Estimates from a network trained on simulations for materials that may not exist (not simulated directly):

We ran ML-DFT-r2SCAN on Mo and Pt on each other's sites in PtMoO4 (I-4) (charge: 0) and found that its swap energy ΔE_swap for two nearby atoms is 4.39 eV.

We ran ML-r2SCAN+rVV10 on the S–Y antisite pair in yttrium magnesium sulfide (YMg6S8) (R-3) (charge: 0) and found that its swap energy ΔE_swap for two nearby atoms is 3.46 eV.

We ran ML-DFT-r2SCAN on the Ti–Si antisite pair in titanium silicide (TiSi) (P2_13) (charge: 0) and found that its swap energy ΔE_swap for two nearby atoms is 3.25 eV.

When the Sb–Gd antisite pair in Gd3SbO7 (P-1) (charge: 0) is calculated with ML-DFT-r2SCAN, the swap energy ΔE_swap for two nearby atoms is 1.96 eV.

When Pt and Co on each other's sites in FeCo2Pt2 (Pm) (charge: 0) is calculated with ML-DFT-r2SCAN, the swap energy ΔE_swap for two nearby atoms is 0.16 eV.

When the Co–Pt antisite pair in intermetallic Co4Re9Pt (R3m) (charge: 0) is calculated with ML-DFT-r2SCAN, the swap energy ΔE_swap for two nearby atoms is -0.30 eV.

When the Mn–Al antisite pair in strontium manganese aluminum oxide (Sr2MnAlO6) (Fm-3m) (charge: 0) is calculated with ML-r2SCAN+U, the swap energy ΔE_swap for two nearby atoms is 0.64 eV.

When the Tl–Te antisite pair in Tl2Te3O12 (Pbcn) (charge: 0) is calculated with ML-DFT-r2SCAN, the swap energy ΔE_swap for two nearby atoms is 3.40 eV.

When Sb and Te on each other's sites in Sb2Te (P-3m1) (charge: 0) is calculated with ML-r2SCAN+rVV10, the swap energy ΔE_swap for two nearby atoms is 0.14 eV.

When the Bi–Rh antisite pair in intermetallic YRhBi2 (P4/nmm) (charge: 0) is calculated with ML-r2SCAN+rVV10, the swap energy ΔE_swap for two nearby atoms is 2.45 eV.

When the As–Eu antisite pair in europium titanium chromium arsenide (EuTiCr3As5) (Cm) (charge: 0) is calculated with ML-DFT-r2SCAN, the swap energy ΔE_swap for two nearby atoms is 3.89 eV.

When S and O on each other's sites in WOS (P-3m1) (charge: 0) is calculated with ML-r2SCAN+rVV10, the swap energy ΔE_swap for two nearby atoms is 1.31 eV.

We ran ML-DFT-r2SCAN on the Zn–Mn antisite pair in intermetallic MnZn3 (Pm-3m) (charge: 0) and found that its swap energy ΔE_swap for two nearby atoms is 0.50 eV.

We ran ML-r2SCAN+rVV10 on the Cd–S antisite pair in Cd4Te2SeS (I-42m) (charge: 0) and found that its swap energy ΔE_swap for two nearby atoms is 3.96 eV.

We ran ML-DFT-r2SCAN on the Cu–Mn antisite pair in intermetallic LaMn2Cu20 (Fd-3m) (charge: 0) and found that its swap energy ΔE_swap for two nearby atoms is 0.04 eV.

We ran ML-DFT-r2SCAN on the Ba–In antisite pair in intermetallic BaIr4In6 (I-42m) (charge: 0) and found that its swap energy ΔE_swap for two nearby atoms is 1.82 eV.

We ran ML-DFT-r2SCAN on the In–Sc antisite pair in intermetallic Sc3In (Pmmn) (charge: 0) and found that its swap energy ΔE_swap for two nearby atoms is 1.37 eV.

We ran ML-DFT-r2SCAN on the Ti–Zn antisite pair in intermetallic Mg4TiZn5 (P4/mmm) (charge: 0) and found that its swap energy ΔE_swap for two nearby atoms is 0.75 eV.

When the Pt–C antisite pair in titanium platinum carbide (Ti4Pt2C3) (P4/mmm) (charge: 0) is calculated with ML-DFT-r2SCAN, the swap energy ΔE_swap for two nearby atoms is 2.85 eV.

When the P–Te antisite pair in TiPTe (Immm) (charge: 0) is calculated with ML-DFT-r2SCAN, the swap energy ΔE_swap for two nearby atoms is 1.17 eV.

When the Hf–Ca antisite pair in calcium hafnium titanium sulfide (Ca2Hf14Ti2S27) (P-4m2) (charge: 0) is calculated with ML-DFT-r2SCAN, the swap energy ΔE_swap for two nearby atoms is 1.10 eV.

We ran ML-DFT-r2SCAN on the Re–Ge antisite pair in Gd3Mg2Re12Tc8Ge10 (P4mm) (charge: 0) and found that its swap energy ΔE_swap for two nearby atoms is 1.54 eV.

We ran ML-DFT-r2SCAN on Sn and Sc on each other's sites in Sc2ZnSn (P4/mmm) (charge: 0) and found that its swap energy ΔE_swap for two nearby atoms is 2.00 eV.

When Co and Si on each other's sites in Sr6Co2Si6HgO21 (P-421m) (charge: 0) is calculated with ML-r2SCAN+U, the swap energy ΔE_swap for two nearby atoms is 1.68 eV.

We ran ML-DFT-r2SCAN on Al and Ni on each other's sites in YNi2Al3 (P6/mmm) (charge: 0) and found that its swap energy ΔE_swap for two nearby atoms is 1.16 eV.

We ran ML-DFT-r2SCAN on the Fe–Pd antisite pair in intermetallic PdFe3 (Pm-3m) (charge: 0) and found that its swap energy ΔE_swap for two nearby atoms is 0.09 eV.

We ran ML-DFT-r2SCAN on the Bi–Ir antisite pair in iridium bismuth antimonide (IrBiSb) (P2_1/c) (charge: 0) and found that its swap energy ΔE_swap for two nearby atoms is 4.26 eV.

When the Pt–Sb antisite pair in praseodymium platinum antimonide (Pr3Pt6Sb5) (Pmmn) (charge: 0) is calculated with ML-DFT-r2SCAN, the swap energy ΔE_swap for two nearby atoms is 2.04 eV.

We ran ML-DFT-r2SCAN on the O–Sn antisite pair in Hf8Sn7GeO32 (Fmmm) (charge: 0) and found that its swap energy ΔE_swap for two nearby atoms is 10.69 eV.

We ran ML-DFT-r2SCAN on the Ta–Os antisite pair in intermetallic Ta3W2Os (Cmmm) (charge: 0) and found that its swap energy ΔE_swap for two nearby atoms is 0.43 eV.

When Si and Hf on each other's sites in HfSi (Pnma) (charge: 0) is calculated with ML-DFT-r2SCAN, the swap energy ΔE_swap for two nearby atoms is 6.07 eV.

We ran ML-DFT-r2SCAN on B and Co on each other's sites in Co8B3C3 (I-4m2) (charge: 0) and found that its swap energy ΔE_swap for two nearby atoms is 2.94 eV.